Values estimated by a neural network for materials that may not exist (not calculations)

## orthorhombic Hf3Ti2Sn2Pt3 (Pmm2)
ML-r2SCAN results
ε_1 at 633 nm: 7

## hexagonal Ca3NbPt2Si3 (P-62m)
ML-r2SCAN results
ε_1 at 633 nm: 2

## orthorhombic Ba5Sr4Ca6Au20 (Immm)
ML-r2SCAN results
ε_1 at 633 nm: -4

## trigonal Sc3GaCN (P-3m1)
ML-r2SCAN results
ε_1 at 633 nm: -1

## orthorhombic Rh3Ga (Pmmn)
ML-r2SCAN results
ε_1 at 633 nm: -12

## triclinic Hf3HgPd3Au12 (P-1)
ML-r2SCAN results
ε_1 at 633 nm: 1

## tetragonal Ti17In6Ga3Pd (I-4m2)
ML-r2SCAN results
ε_1 at 633 nm: 0

## orthorhombic Ba3LaSe4 (Cmmm)
ML-r2SCAN+rVV10 results
ε_1 at 633 nm: 3

## Mg4Zn4CuNiRu2 (C2/m)
ML-r2SCAN results
ε_1 at 633 nm: -2

## monoclinic W4NbMo (C2/m)
ML-r2SCAN results
ε_1 at 633 nm: -1

## tetragonal CsFe2P4 (I4/mmm)
ML-r2SCAN results
ε_1 at 633 nm: 9

## Y6Al25Ag4 (Immm)
ML-r2SCAN results
ε_1 at 633 nm: -5

## orthorhombic Y5Sn2Ge (Pbam)
ML-r2SCAN results
ε_1 at 633 nm: 4

## orthorhombic VAuZn (Pnma)
ML-r2SCAN results
ε_1 at 633 nm: 4

## monoclinic Pt6ZnB2 (C2/m)
ML-r2SCAN results
ε_1 at 633 nm: -7

## tetragonal SnNi6Rh (I4/mmm)
ML-r2SCAN results
ε_1 at 633 nm: -11